Output of a DFT surrogate (not calculations):

With ML-r2SCAN+rVV10, we obtain for amorphous Hf62Lu25Si13 oxynitride with 50% N (remark: a learned potential made the glass) a density (d) of 9.2 g cm⁻³.